Estimates, from a fitted model

# ML-estimated Debye temperature [kelvins]; ML-estimated mean atomic volume [Å³]; ML-estimated enthalpy of formation [eV atom⁻¹]; ML-estimated thermal conductivity [W/(cm K)]
PBe2, 771 11.70 -0.27 0.263
Rb2NaGaP2, 232 27.8 -0.59 0.0113
Nd2Ag5Au2, 191 20.1 -0.42 0.277
CsMg3W6, 232 20.8 0.17 0.145
Ga0.1V0.9SbRu, 299 17.85 -0.30 0.068
La7In3, 173 33.1 -0.43 0.0334
Fe2MnP, 476 11.20 -0.40 0.088
BaBi2Sn2, 154 33.9 -0.49 0.076
Mn2GeRh, 336 13.68 -0.37 0.068
Ir0.97Pt0.03Se2, 234 19.44 -0.39 0.059
YFeSn, 295 21.1 -0.48 0.0324
LaZnAs (space group P63/mmc, No. 194), 316 23.1 -1.05 0.0201
Li0.85GdCuSb0.15, 218 20.8 -0.27 0.117
MgZn3Se4, 268 23.5 -1.01 0.050
TlAs2, 152 25.4 -0.02 0.0177
Tb2Ru2O7, 475 11.97 -2.50 0.0393
In2Cu, 227 19.85 -0.08 1.08
Fe3Ag2B2, 369 11.45 -0.01 0.135
Y9Cu5Ru12Rh5, 276 17.04 -0.33 0.132
Ti0.77Ni2Sn2.23, 320 16.84 -0.37 0.118
GeSb (space group Fm-3m, No. 225), 229 24.1 0.00 0.438
Ni6Mo6O, 460 12.64 -0.23 0.103
LuRuSi, 285 17.03 -0.87 0.099
Ti24Os3Te6Mo14, 343 16.68 -0.38 0.071
LaSbNiO, 249 19.46 -1.87 0.0399
TbGa2Co, 309 17.65 -0.59 0.116
LaOs2B2, 311 15.25 -0.44 0.171
Bi2Mg2O4Se2Y, 283 17.21 -2.04 0.0149
BaPt2Al2, 224 21.5 -0.94 0.155
CaZnAs, 297 21.9 -0.84 0.0287
Na5Sn2O6, 442 12.97 -1.90 0.0442
Lu2Si3Ir, 338 17.77 -0.93 0.099